Output of a DFT surrogate for known or invented materials (not calculations):

ML-r2SCAN+rVV10 predicts that trigonal Si3N4(10-10) deposited on orthorhombic BaZnF4(010) (remark: this method failed a lab check) has a W_sep of 1.7 J/m^2.

ML-r2SCAN+rVV10 predicts that β-Zr2N2S(0001) deposited on hexagonal ZnO(10-10) (remark: this method failed a lab check) has a W_sep of 1.5 J/m^2.

ML-r2SCAN+rVV10 predicts that P-4m2 HgCdTe2(100) [zincblende (110)] on R-3m SrNiF6(10-10) (remark: this method failed a lab check) has a W_sep of 0.7 J/m^2.

ML-r2SCAN+rVV10 gives cubic AlAs(110) deposited on perovskite YCrO3(001) (remark: this method failed a lab check) a W_sep of 1.9 J/m^2.

ML-r2SCAN+rVV10 predicts that orthorhombic NiSi(001) deposited on tetragonal GeO2(110) (remark: this method failed a lab check) has a W_sep of 1.7 J/m^2.

ML-r2SCAN+rVV10 gives cubic LaTe(100) deposited on hexagonal InGaO3(10-10) (remark: this method failed a lab check) a W_sep of 1.7 J/m^2.

ML-r2SCAN+rVV10 predicts that cubic CdS(110) deposited on palmierite-type Sr3V2O8(0001), coincidence cell 2 (remark: this method failed a lab check) has a W_sep of 0.6 J/m^2.

ML-r2SCAN+rVV10 predicts that P4/mmm FePt(101) on Cmcm ZrSi(010) (remark: this method failed a lab check) has a W_sep of 3.5 J/m^2.

ML-r2SCAN+rVV10 predicts that P-3m1 SrZn2P2(0001) on Fd-3m LaMg2(111) (remark: this method failed a lab check) has a W_sep of 1.9 J/m^2.

ML-r2SCAN+rVV10 predicts that I41/amd Mo2N(100) on R-3m NaYS2(10-14), fit 2 (remark: this method failed a lab check) has a W_sep of 1.2 J/m^2.

ML-r2SCAN+rVV10 predicts that I4/m Ti5Se4(100) on P21/c La2SiO5(100) (remark: this method failed a lab check) has a W_sep of 0.6 J/m^2.

ML-r2SCAN+rVV10 predicts that trigonal Sb2Te(0001) deposited on monoclinic Pt3Si(10-1) (remark: this method failed a lab check) has a W_sep of 1.5 J/m^2.

ML-r2SCAN+rVV10 gives CsCl-type ThTe(111) deposited on orthorhombic BaTiO3(010) (remark: this method failed a lab check) a W_sep of 2.3 J/m^2.

ML-r2SCAN+rVV10 gives hexagonal NiSb(10-11) deposited on monoclinic Sc2Si2O7(110) (remark: this method failed a lab check) a W_sep of 0.8 J/m^2.

ML-r2SCAN+rVV10 predicts that tetragonal Bi2OS2(001) deposited on SiC(100) [F-43m] (remark: this method failed a lab check) has a W_sep of 2.7 J/m^2.

ML-r2SCAN+rVV10 gives rock-salt NiO(100) deposited on orthorhombic LaAsTe(001) (remark: this method failed a lab check) a W_sep of 1.1 J/m^2.